Output of a DFT surrogate for real and hypothetical materials

With ML-DFT-r2SCAN, we obtain for double perovskite Sr<sub>2</sub>ZnTeO<sub>6</sub> (I4/m) a Poisson ratio (ν) of 0.334.

With ML-DFT-r2SCAN, we obtain for YCoCuGe<sub>2</sub> (I-4m2) a Poisson ratio (ν) of 0.256.

Calculations on Li<sub>4</sub>Sr<sub>3</sub>Bi<sub>4</sub> (Immm) with ML-r²SCAN+rVV10 yield a Poisson ratio (ν) of 0.203.

Calculations on Ba2ZnMoN4 (I-42m) with ML-DFT-r2SCAN yield a Poisson ratio (ν) of 0.321.

Calculations on Nd<sub>3</sub>CCl<sub>3</sub> (I4<sub>1</sub>32) with ML-DFT-r2SCAN yield a Poisson ratio (ν) of 0.254.

Calculations on Sc<sub>2</sub>ZrIr (Cmcm) with ML-DFT-r2SCAN yield a Poisson ratio (ν) of 0.325.

With ML-DFT-r2SCAN, we obtain for Sr<sub>2</sub>Ru<sub>2</sub>Ir<sub>3</sub>B<sub>4</sub> (Fmmm) a Poisson ratio (ν) of 0.283.

With ML-DFT-r2SCAN, we obtain for MgAg<sub>4</sub>Sn (C2/m) a Poisson ratio (ν) of 0.369.

With ML-DFT-r2SCAN, we obtain for Y3Cu2Zn (P4/mmm) a Poisson ratio (ν) of 0.281.

Calculations on Ba3NiGe (F222) with ML-DFT-r2SCAN yield a Poisson ratio (ν) of 0.310.

Calculations on Cu<sub>2</sub>Pd (I4/mmm) with ML-DFT-r2SCAN yield a Poisson ratio (ν) of 0.364.

With ML-DFT-r2SCAN, we obtain for KRbLa<sub>2</sub>Pd<sub>2</sub>O<sub>6</sub> (P-1) a Poisson ratio (ν) of 0.285.

Calculations on Ta<sub>4</sub>GaMn (P4/mmm) with ML-DFT-r2SCAN yield a Poisson ratio (ν) of 0.308.

Calculations on Tb<sub>4</sub>CuZn (F-43m) with ML-DFT-r2SCAN yield a Poisson ratio (ν) of 0.313.

Calculations on Ca4ScPd5 (P4/mmm) with ML-DFT-r2SCAN yield a Poisson ratio (ν) of 0.325.

With ML-r²SCAN+rVV10, we obtain for ordered P<sub>0.5</sub>Sb<sub>0.5</sub>In (Pm) a Poisson ratio (ν) of 0.290.